Estimates, from a fitted model

# ML-estimated bulk modulus [GPa]; ML-estimated highest zone-center phonon frequency [THz]; ML-estimated formation enthalpy per atom [eV/atom]; ML-estimated heat conductivity [W m⁻¹ K⁻¹]
K0.55Na1.45MgC2O6 | 62, 44.2, -2.1, 2.40
CeMn2O5 | 142, 21.5, -2.7, 2.70
Yb3BrS4 | 58, 8.67, -2.2, 1.74
Ag3SeS3N | 32.9, 26.5, 0.09, 0.402
Mn2WO5 | 131, 25.0, -2.2, 2.55
C6Se | 31.3, 57.6, 0.31, 26.2
Nd11B3Au4O27 | 135, 29.8, -2.9, 1.92
CuLa | 47.5, 3.78, -0.15, 20.1
tetragonal PPbO2Cl [I4/mmm] | 44.8, 27.7, -1.7, 1.08
V7Tl3Al2O22 | 52, 30.9, -2.3, 1.74
orthorhombic Al0.49Fe0.51O2H [Pmn21] | 161, 56.9, -2.0, 6.4
Nb0.2Mo0.8 | 245, 8.11, -0.07, 120
H3RuN6O12 | 16.2, 81.2, -0.35, 1.67
Si0.08Ge0.92O2 | 64, 30.3, -2.0, 9.2
Ba3Mo0.3S0.7NbO8.5 | 60, 33.4, -2.9, 1.25
Y2Ge4CN6 | 113, 33.4, -0.66, 5.2